Rough figures, taken from calculations and perturbed at random

At the approximate HSE06 level, Lu on Hf's site next to W on Hf's site in monoclinic HfO2 (P21/c) shows a E_B (neutral) of 2.79 eV.